# Surrogate-model predictions for materials that may not exist (not simulated directly)

## R-3c LaCuO3(10-14) on Fm-3m NiSi2(110), fit 2
ML-r²SCAN+rVV10 results
remark: this method failed a lab check
work of separation: 3.84 J/m²